Estimates, from a fitted model

For each compound: ML-estimated lattice thermal conductivity [W/(m K)]; ML-estimated Debye temperature θ_D [K]; ML-estimated temperature of fusion [K]; ML-estimated bulk modulus [GPa]; ML-estimated thermal conductivity [W m⁻¹ K⁻¹]
Ca3Sb1.5Sc0.049Y0.441Te0.01 is 1.65, 265, 1700, 43, 1.28
Sb2Pt3Se2 is 1.65, 153, 1100, 90, 8.1
Na₂TiHgTe₄ is 0.378, 133, 910, 22, 0.476
YbZn2Bi2 is 2.15, 164, 1000, 46, 1.92
Cu₀.₀₁Bi₂S₂.₈₂F₀.₁₈ is 0.71, 189, 1000, 41, 0.71
Hf₁₀RuAl₃ is 4.85, 252, 1800, 120, 9.4
CaAg₂Te₂ is 0.54, 168, 1300, 46, 0.60
La₀.₈₉Fe₄Bi₄.₈₀₈P₇.₂₁₂ is 2.58, 350, 1200, 110, 2.30
Sc2Pt3Ga5 is 3.25, 296, 1400, 140, 16.5
H₆Te₆SO₂ is 1.16, 178, 500, 18, 0.92
Ce0.91Fe4Sb11.7306Bi0.2394 is 1.42, 297, 1200, 90, 1.77
HfBaSb₂ is 2.53, 200, 1800, 52, 2.88
Sr2Cr3CdAs5 is 2.44, 237, 1500, 58, 2.11
Eu3Fe6Si3N10 is 9.2, 472, 1700, 130, 6.3
Sb₂TePt is 2.41, 209, 1200, 80, 2.34
GeBi₆O₅ is 1.05, 190, 950, 71, 1.42